Machine-learning estimates, not calculations

We ran estimated r2SCAN+rVV10 on the KAgO (110) (I4/mmm)/BaSiO3 (001) (P2_12_12_1) interface and found that its work of interfacial separation is 0.6 J/m2.

We ran estimated r2SCAN+rVV10 on the RuO2 (110) (P4_2/mnm)/ZrS3 (001) (P2_1/m) interface (remark: this method failed a lab check: work of separation) and found that its work of interfacial separation is 0.3 J/m2.

When the NdSb (100) (Fm-3m)/CuAu (001) (P4/mmm) interface is calculated with estimated r2SCAN+rVV10, the work of interfacial separation is 2 J/m2.

We ran estimated r2SCAN+rVV10 on the PtSn (10-10) (P6_3/mmc)/PrH2 (111) (Fm-3m) interface and found that its work of interfacial separation is 1.5 J/m2.